| formula | theory | ρ [g cm⁻³] |
|---|---|---|
| amorphous TiTeScOx (Ti:Te:Sc = 68:21:11) | an ML model of a learned potential | 4.36 |
| amorphous As73La27 oxynitride with 17% N | an ML model of a learned potential | 4.72 |
| a-Ge0.54As0.11Sb0.35 | an ML model of a learned potential | 5.31 |
| amorphous Si44Ti36Sc20 oxide | an ML model of a learned potential | 3.10 |
| amorphous Sb15Si17Se37S31 | an ML model of a learned potential | 3.38 |
| a-Si0.48Y0.28Al0.24O1.74 | an ML model of a learned potential | 3.25 |
| amorphous Sr74Sn26 oxynitride with 17% N | an ML model of a learned potential | 4.40 |
| a-Ge0.14Sb0.11Se0.21S0.54 | an ML model of a learned potential | 3.25 |
| amorphous silicon scandium aluminum lanthanum oxynitride (Sc/(Si+Sc+Al+La) = 0.26, Al/(Si+Sc+Al+La) = 0.25, La/(Si+Sc+Al+La) = 0.04, N/(N+O) = 0.11) | an ML model of a learned potential | 3.06 |
| amorphous Si68Ta21La11 oxide | an ML model of a learned potential | 3.70 |
| amorphous lanthanum silicon oxynitride (Si/(La+Si) = 0.49, N/(N+O) = 0.05) | an ML model of a learned potential | 4.67 |
| amorphous Al51Si32Sc17 oxide | an ML model of a learned potential | 2.79 |
| a-Sr0.52Si0.18Al0.18Ta0.12O1.45 | an ML model of a learned potential | 4.41 |
| a-Si0.61Al0.27La0.12O1.8 | an ML model of a learned potential | 2.86 |
| a-Ge0.12S0.88 | an ML model of a learned potential | 2.15 |
| amorphous Sb16Ga10S47Se27 | an ML model of a learned potential | 3.88 |
| a-Ti0.79Si0.15La0.06O1.97 | an ML model of a learned potential | 4.17 |
| a-Ga0.56As0.44 | an ML model of a learned potential | 4.81 |
| a-Al0.46Si0.35Ta0.19O1.86 | an ML model of a learned potential | 3.56 |
| amorphous As92La8 oxide | an ML model of a learned potential | 3.78 |
| amorphous Si55Sb5Se40 | an ML model of a learned potential | 3.43 |
| amorphous Ta47As32Y21 oxide | an ML model of a learned potential | 5.65 |
| amorphous silicon tantalum titanium aluminum oxynitride (Ta/(Si+Ta+Ti+Al) = 0.31, Ti/(Si+Ta+Ti+Al) = 0.2, Al/(Si+Ta+Ti+Al) = 0.11, N/(N+O) = 0.18) | an ML model of a learned potential | 4.44 |
| amorphous S48Sr37Ta15 oxynitride with 16% N | an ML model of a learned potential | 4.41 |